Approximate values from a learned model (not first-principles results).

Calculations on ZrNbTe (P4/nmm) with ML-r2SCAN+D4 yield a predicted band gap of 0.00 eV.

Calculations on Ni alloyed with Nb (T = 650 K) with ML-r²SCAN yield a free energy of segregation to grain boundaries of -0.61 eV.

With ML-r²SCAN, we obtain for Nb2BeGe (P21/m) a formation energy of -0.50 eV/atom.

Calculations on a Pa interstitial defect in Na3La2Zn6As7 (P1) with an ML model of the study of a defect (r2SCAN, against HSE06's band edges) (remark: further charges may be stable) yield a defect's formation energy in mid-gap, under the growth that favours it of 3.45 eV.

With ML-r2SCAN+rVV10, we obtain for a tetragonal strontium orthotitanate (110)/rhombohedral CaPdF6(01-12) stack (remark: this method failed a lab check) a work of separation of 0.97 J/m².

Calculations on cadmium(0001)/Sr-terminated strontium zirconate (101) (orthorhombic perovskite type) with ML-r2SCAN+rVV10 (remark: this method failed a lab check) yield a work of separation of 0.69 J/m².

With ML-r²SCAN, we obtain for a crystalline TiWC2/amorphous hafnium silicate stack (remark: a learned potential made the glass) a unrelaxed work of separation of 0.92 J/m².

With ML-HSE, we obtain for non-crystalline Al18.2Sc13.9Si6.6O61.3 (remark: a learned potential made the glass) a predicted gap with tail states of 5.44 eV.